Estimated by a model fitted to DFT

## Pt3Sn(111) on B-ended VB2(0001) (aluminium diboride structure)
surrogate r²SCAN+rVV10 results
remark: this method has passed no lab check, and failed one on pairs that react
work of separation: 2.86 J/m²